# Output of a DFT surrogate for possibly hypothetical materials (not calculations)

Q: What does ML-PBEsol give for Li10Co5N3 (C2/m)?
A: The ρ(300 K) is 26.3 μΩ·cm.

Task: estimate the ML-r2SCAN result for hexagonal Ta3C2 (P6_3mc).
Answer: ρ(300 K) 44.4 μΩ·cm